Wherever a method is named below, the value is a machine-learned estimate of what it would give, not a calculation or measurement. Some random noise has been added.

For an interstitial Ru atom at the interface that Si(111) forms with Rh2Sn (remark: an idealized interface), the ML-predicted r2SCAN segregation energy (negative when the best interface site is more stable than a site inside the semiconductor) is -2.5 eV.
When an interface holding 0.12 ML of Cl between Cr(110) and ZrN(110) (rock salt structure) (remark: not checked against measurements) is treated with ML-predicted r2SCAN, the work of adhesion (energy per area to part the interface into relaxed surfaces, leaving the impurity where the energy is lower) is 1.7 J/m².
With the ML-predicted HSE06 functional, the binding energy (cost of moving the two defects far apart, all species neutral) for Ge (Fd-3m) containing a substitutional Na atom and a substitutional Ba atom as nearest neighbours works out to 3.1 eV.
ML-predicted r2SCAN puts the interface segregation energy for an interstitial Pt atom at the plane of contact between Ir (fcc) and Si(111) (remark: an idealized interface) at -3.1 eV.
The short answer is that the ML-predicted r2SCAN segregation energy (negative when the best interface site is more stable than a site inside the semiconductor) for interstitial O at the interface between LaZn5 and Ge(001) (remark: an idealized interface) is -1.78 eV.
Evaluating the interface segregation energy (referenced to the dopant inside the semiconductor, negative if the best interface site attracts it) for the vanadium interstitial at the interface between Cu and Si(001) (remark: an idealized interface) with ML-predicted r2SCAN gives -1.5 eV.
Method: ML-predicted r2SCAN; property: segregation energy per dopant atom; structure: the W_i defect at the junction of TaNi2 and Ge(111) (remark: an idealized interface); value: about -3.4 eV.
Note on an extra Na atom between lattice sites at the boundary between Si(001) and a film of amorphous Lu0.8Ti0.2O1.6 (remark: an idealized interface; a learned potential made the glass): segregation energy (final minus initial energy as the dopant leaves the semiconductor interior for the best interface site) with ML-predicted r2SCAN is -2.6 eV.
The association energy (energy released on pairing, with all species neutral) for one Na atom in an interstitial position and F occupying one N site on neighbouring sites in bulk hexagonal BN, according to ML-predicted HSE06, is 2.66 eV.
ML-predicted HSE06 binding energy (drop in energy from two distant neutral defects to one neutral pair) for the nearest-neighbour pair of the F_As substitutional defect and substitutional Au on the Al site in AlAs: 2.64 eV.
For the pair stabilization energy (energy saved by combining two neutral defects into a neutral complex) for Na occupying one Ge site as a nearest neighbour of the Ge monovacancy in SiGe, the ML-predicted HSE06 value is 2.7 eV.
ML-predicted r2SCAN+rVV10 work of separation for rutile-type MgF2(110) coated with Cu(001), with 0.38 ML of S at the boundary (remark: this method failed a lab check: a work of adhesion's change between two substrates): 0.5 J/m2.
For a system consisting of substitutional Al placed at the amorphous Ba0.8La0.2O1.1-on-Si(001) interface (remark: an idealized interface; a learned potential made the glass), the ML-predicted r2SCAN bulk-to-interface segregation energy is -1.1 eV.
We report the ML-predicted HSE06 pair binding energy (neutral charge states, negative if unbound) for the Ti interstitial directly beside a substitutional Zr atom in Ge as 1.87 eV.
What does ML-predicted r2SCAN give for the interfacial segregation energy of one Te atom in place of a host Si atom at the interface of Nb3Rh on Si(001) (remark: an idealized interface)? -0.9 eV.
Within the ML-predicted HSE06 approximation, the stepwise interstitial binding energy for a single C4V defect in silicon after capturing interstitial Mn (remark: all defects neutral) takes the value 1.82 eV.
